Note: every value here is a machine-learned estimate of the named method's result; none was calculated or measured. Some random noise has been added.

If you need the pairing energy (isolated neutral defects minus neutral pair, positive if bound) for one Cl atom in an interstitial position captured by an empty O lattice site in wurtzite BeO, estimated HSE06 gives 12.0 eV.
Note that the estimated HSE06 binding energy for GaP with Zr at a site normally held by Ga sitting right next to Hf substituting for Ga (remark: all defects neutral) is 0.4 eV.
With estimated HSE06, the trap binding energy (last interstitial only, all species neutral, positive if trapped) for the complex formed when an interstitial Cr atom joins a dopant-vacancy complex of composition PV in silicon is about 3.1 eV.
Note that the estimated r2SCAN film-substrate work of separation (including relaxation, with the impurity remaining on the surface where it is more stable) for an overlayer of Ag(111) on rutile-type OsO2(101) with a sheet density of 1.1e15 O atoms per cm² at the buried interface (remark: not checked against measurements) is 1.4 J/m2.
System: an extra N atom between lattice sites in the interfacial region of MoN (rock salt)/Si(110) (remark: an idealized interface); functional: estimated r2SCAN; segregation energy (minimum dopant energy over interface sites minus its energy within the semiconductor): -2.2 eV.
For one Re atom in place of a host Ge atom adjacent to Sc at a site normally held by Si in SiGe, ordered as zinc blende (the real alloy is random), the estimated HSE06 defect-pair binding energy (all species neutral, positive for attraction) is 1.48 eV.
Next is a vacancy with three Se and one S on neighbouring lattice sites in silicon, where estimated HSE06 puts the total neutral-cluster binding energy at 10.84 eV.
Applied to the Tl (hcp)/Ge(001) interface with the Cr interstitial (remark: an idealized interface), estimated r2SCAN gives the segregation energy (final minus initial energy as the dopant leaves the semiconductor interior for the best interface site) as -1.01 eV.
Note that the estimated r2SCAN+rVV10 relaxed work of separation for a layer of Cu(001) on a substrate of rutile-type MgF2(110) with 8.8e14 H atoms per square centimetre sandwiched between them (remark: this method failed a lab check: a work of adhesion's change between two substrates) is about 0.9 J/m2.
If you need the pair binding energy (neutral charge states, negative if unbound) for the C_i defect immediately neighbouring an extra N atom between lattice sites in GaP (F-43m), estimated HSE06 gives about 2.5 eV.
Based on estimated HSE06, the pair binding energy for the La_In substitutional defect and substitutional Bi on the As site side by side in In0.5Ga0.5As, with In and Ga in alternate (001) planes (the real alloy is mostly random) (remark: all defects neutral) is estimated at 0.7 eV.
According to estimated r2SCAN, the best-site segregation energy for the amorphous ScTaO4/SiGe(001) heterointerface hosting a substitutional Sb atom (remark: an idealized interface; a learned potential made the glass) equals -1.21 eV.
If estimated HSE06 is used for substitutional H on the Si site paired with the Hf_Ge substitutional defect at nearest-neighbour distance in SiGe, ordered as zinc blende (the real alloy is random), the resulting pair stabilization energy (energy saved by combining two neutral defects into a neutral complex) is 2.4 eV.
Checked the estimated r2SCAN segregation energy per atom (most stable interface position minus a position inside the semiconductor) for one Ga atom in place of a host Ge atom at an interface site in the amorphous La2O3/Ge(001) stack (remark: an idealized interface; a learned potential made the glass) and got -0.3 eV.
Within the estimated r2SCAN approximation, the segregation energy for an interface between VGe2 and Si(110) containing a single S atom replacing Si (remark: an idealized interface) takes the value -2.9 eV.
